Neither calculated nor measured, every value below is a machine-learned model's estimate of what the named method would find. Some random noise has been added.

The ML-estimated HSE06 number for the E_b (neutral pair from neutral constituents, energy released on pairing) of Bi on Si's site next to Mn on Si's site in diamond cubic Si (Fd-3m) is about 1.7 eV.
Turning to an adsorbed Fe atom paired with one Pt atom adsorbed on the sheet at nearest-neighbour distance in 1L-WSe2, the ML-estimated HSE06 neutral complex binding energy amounts to 2.2 eV.
Our ML-estimated r²SCAN estimate of the relaxed work of adhesion for the In(101)/TaSi2(11-21) stack with 10.4 atoms of Ti per square nanometre between the layers (remark: not checked against measurements) is 2.2 J m-2.
Using ML-estimated r2SCAN+rVV10, we find that the work of separation after relaxation for a film of Al(111) on LaB6(111) with 7.8e14 F atoms per square centimetre at the interface (remark: this method has passed no lab check, and failed one on pairs that react) is 0.7 J m-2.
Density functional theory with ML-estimated HSE06 puts the interstitial binding energy (relative to the existing neutral cluster and a distant neutral interstitial, positive if bound) for a single Ge2V defect in elemental silicon with interstitial O attached at 2.5 eV.
Note that the ML-estimated HSE06 pair binding energy for neutral defects (positive if bound) for the (Fe(Ge) + Mn(Ge)) complex in Ge is about 1.32 eV.
Our ML-estimated HSE06 estimate of the E<sub>bind</sub> (neutral pair from neutral constituents, positive if bound) for a Mg–Hf defect pair (Mg<sub>Si</sub>–Hf<sub>Si</sub>) in Si (silicon) is 1.64 eV.
If ML-estimated HSE06 is used for the zirconium–sulfur complex (Zr$_\text{Ge}$–S$_\text{i}$) in germanium, the resulting association energy (neutral pair from neutral constituents, energy cost of separating the pair) is about 2.1 eV.
In this work, the interface segregation energy (referenced to the dopant inside the semiconductor, negative if the best interface site attracts it) for the S interstitial at the junction of HfH2 and Si(100) (remark: an idealized interface) at the ML-estimated r²SCAN level is -2.42 eV.
Going by ML-estimated r²SCAN, the dopant segregation energy (best interface site relative to the semiconductor interior, negative if the interface is preferred) for a single Bi atom replacing Si in the interfacial region of ZrSi2 (C49)/SiGe(100) (remark: an idealized interface) should be -0.89 eV.
ML-estimated r²SCAN predicts the segregation energy (best interface site versus semiconductor bulk, negative values favour pile-up) for a single Pt interstitial at the boundary between Ge(111) and a film of Pd2Ge (Fe2P type) (remark: an idealized interface) to be about -1.69 eV.
The ML-estimated HSE06 binding energy (neutral defects, positive = bound) for the fluorine–sulfur complex (F_O–S_O) in sinoite (Si2N2O) is 0.17 eV.
Going by ML-estimated HSE06, the association energy (neutral defects, positive = bound) for Bi on Al's site next to Hf on Al's site in α-Al2O3 (R-3c) should be 1.74 eV.
Method: ML-estimated HSE06; property: pairing energy (neutral pair from neutral constituents, positive = bound); structure: Bi on Ge's site next to interstitial W in zinc-blende SiGe (F-43m, an ordered alloy); value: 0.33 eV.
What does ML-estimated r²SCAN give for the bulk-to-interface transfer energy (dopant energy at the best interface site minus that in the semiconductor) of As substituting for Si at the boundary between Si(100) and a film of GdSi2 (ThSi2 type) (remark: an idealized interface)? about -1.5 eV.
The entry for Fe on Si's site next to Fe on Si's site in diamond cubic Si (Fd-3m) records the ML-estimated HSE06 E_bind (neutral defects, positive = bound) as about 0.93 eV.
